Machine-learning estimates, not calculations

formula & space group & case & theory & remark & result \\
\hline
bulk 2H-MoS2 & - & lithium substituting for molybdenum next to a Si_Mo substitution & estimated HSE06 & shallow levels aren't counted & -2/-3 transition level relative to the CBM (downward) 0.29 eV \\
InGaZnO4 & P2/m & Al_In substitutional defect adjacent to the K-on-In substitution, an ordered alloy & ML-predicted HSE06 & shallow levels aren't counted & 0/-1 thermodynamic level below the CBM 2.04 eV \\